Estimates, from a fitted model

# ML-estimated high-frequency permittivity; ML-estimated linear thermal expansion coefficient [10⁻⁶/K]; ML-estimated melting temperature T_m [K]; ML-estimated highest phonon frequency [cm⁻¹]
DyNaP4O12 2.56 13.5 1200 1254
Al1 N1 O4 2.25 19.7 760 1485
Ca5 Cu2 Ge2 I4 O9 3.89 15.0 1400 825
Mg6 O8 Zn1 3.07 11.7 2300 588
La4 O9 Rb6 3.33 14.9 1700 430
As10 Mn6 Zn3 12.7 12.1 1200 256
Ba1 C2 Mg1 N4 3.49 14.2 1300 2011
Gd2 O4 Zn1 4.02 9.1 2100 642